{"formula": "tetragonal Sr3In2O6", "sg": "I4/mmm", "xc": "ML-HSE06", "estimated band gap [eV]": 2.27}
{"formula": "TiHfCo6Al4", "sg": "Pmmm", "case": "(100) surface", "xc": "ML-RPBE", "adsorption energy of H by RPBE [eV]": -0.75}